Crystal  Method  Remark  Density (d) [g/cm³]
melt-quenched amorphous Ga₀.₃₃La₀.₃₁Te₀.₀₉Se₀.₂₇  ML-r2SCAN+rVV10  a learned potential made the glass  5.88